According to ML-HSE06 hybrid DFT, N_{O} in Mo3PbO8 (I4mm) (remark: further charges may be stable) has a charge-state transition level (0/−) under the CBM of 1.69 eV.
According to ML-r2SCAN with HSE06 band edges, S_{C} in C30H30ClNO6S (P1) (remark: further charges may be stable) has a charge-state transition level (0/−) under the CBM of 0.53 eV.
According to ML-r2SCAN with HSE06 band edges, V_{As} in chalcopyrite BeGeAs2 (remark: further charges may be stable) has a charge-state transition level (0/−) under the CBM of 0.64 eV.
According to ML-r2SCAN with HSE06 band edges, Au_{Ca} in CaAl6Sn3Au2O19 (P2_1) (remark: further charges may be stable) has a charge-state transition level (0/−) under the CBM of 1.43 eV.
At the ML-r2SCAN+rVV10 with HSE06 band edges level, Li_{Cd} in CdGa4Sb4Se (R3m) (remark: further charges may be stable) shows a charge-state transition level (0/−) under the CBM of 0.80 eV.
According to ML-DD-RSH-CAM, N_{Te} in CuZn2AlTe4 (I-42m) (remark: further charges may be stable) has a charge-state transition level (0/−) under the CBM of 2.38 eV.
At the ML-r2SCAN+rVV10 with HSE06 band edges level, In_{Pb} in lead(II) oxide (PbO) (Pbcm) (remark: further charges may be stable) shows a charge-state transition level (0/−) under the CBM of 1.14 eV.
According to ML-HSE06 hybrid DFT, V_{S} in Cu2BeSiTe3S (Cm) (remark: further charges may be stable) has a charge-state transition level (0/−) under the CBM of 0.32 eV.